Approximate values from a learned model for real and hypothetical materials:

ML-r2SCAN shifted to the HSE06 gap with spin–orbit coupling run on trigonal F6LiPbRh in P312 finished: n_∞ = 1.70
ML-r2SCAN+rVV10 run on tin monoxide (001) (P4/nmm)/silver aluminum telluride (101) (I-42d) interface finished: shortest distance across the interface = 2.80 Å